Estimates for ideal, clean interfaces

Task: estimate the ML-estimated r2SCAN+rVV10 result for the LiO (10$\bar{1}$2) (P6$_3$/mmc)/Ca$_4$Bi$_2$O (001) (I4/mmm) interface.
Answer: work of separation 1.36 J m-2